Predictions of a model fitted to DFT for materials that may not exist:

Mg4Zn3Ga4 in P2/m by ML-r²SCAN → Drude plasma energy (maximum over directions) 8.1 eV
YTe2 in P4/nmm by ML-r²SCAN+rVV10 → average interband ε₂ between 800 and 2500 nm 1